{"formula": "hexagonal Bi5 Nb1 Y3", "sg": "P63/mcm, No. 193", "xc": "ML-r2SCAN+rVV10", "real part of the dielectric constant at a wavelength of 633 nm": 4.5}
{"formula": "CsGaTeS", "sg": "Cc", "xc": "ML-hybrid DFT (HSE06)", "electronic polarizability [Å³ per formula unit]": 18.4}
{"formula": "zirconia(001) (P42/nmc) with a MgB9N(0001) (R-3m) overlayer", "xc": "ML-r2SCAN+rVV10", "interface dipole (ID) [eV]": 0.13}
{"formula": "BaCl2F8", "sg": "I-4", "xc": "ML-hybrid DFT (HSE06)", "reflectance in the transparent region below the gap": 0.0477}